Surrogate-model predictions for known or invented materials (not calculations).

Task: estimate the ML-r2SCAN+rVV10 result for a film of cubic CuCl(110) on tetragonal BaTiO3(100), coincidence cell 4 (remark: this method failed a lab check).
Answer: work per unit area to separate the interface into two free surfaces 0.61 J/m^2

Task: estimate the ML-HSE result for BiSn4PSe4 (R3m).
Answer: estimated band gap Eg 0.00 eV

Task: estimate the ML-HSE result for interstitial H in Cs2Ni3Te4 (P63/mmc) (remark: further charges may be stable).
Answer: charge-state transition level (+/0) referenced to the VBM 0.47 eV

Q: What does ML-r²SCAN give for the crystalline Ti3Ir/a-HfO2 interface, with 7 interfacial O atoms per nm² (remark: a learned potential made the glass)?
A: The unrelaxed interfacial separation energy per unit area is 4.07 J/m^2.

Task: estimate the ML-HSE result for the (110) facet of Fr2RbHoZnSe3S2 (C2/m) (from the bulk band edges) (remark: 4f levels left out).
Answer: IP 4.15 eV

Q: What does ML-r2SCAN+rVV10 give for ZnAlAsSe (Pca2_1) (temperature: 300)?
A: The average lattice thermal conductivity κL at 300 K without isotope scattering (Boltzmann transport equation, r2SCAN) is 14.0 W m-1 K-1.

Task: estimate the ML-r²SCAN result for Lu2Sn2O7 (C2/m).
Answer: static dielectric constant κ 10.3

Q: What does ML-GGA-PBEsol give for the (061) facet of Pd2CuAu3 (Cmmm)?
A: The workfunction is 5.25 eV.

Q: What does ML-r2SCAN+rVV10 give for a-Ir0.11P0.79H0.1 (2.378 g/cm3) (remark: a learned potential made the glass)?
A: The energy of formation from the elements is -0.08 eV/atom.

Task: estimate the ML-r²SCAN result for Ag2NiF7 (P32).
Answer: effective mass of holes 6.4 m_0

Task: estimate the ML model of a dielectric-dependent hybrid+SOC result for β-Al0.25In0.25Ga1.5O3/β-AlGaO3, (010) orientation, at the in-plane lattice constant of β-AlIn0.5Ga0.5O3 (remark: this method failed a lab check).
Answer: band offset VBM(first layer) − VBM(second layer) 0.01 eV

Task: estimate the ML-r2SCAN+U result for Mg2Cr3PdF16 (Cm).
Answer: effective mass of holes 18.0 m_0